Estimated by a model fitted to DFT

Crystal, Method, Work of separation [J/m²]
Ta5Ge3 (110) (I4/mcm) on Nb2Se (001) (C2/m), surrogate r2SCAN+rVV10, 2.51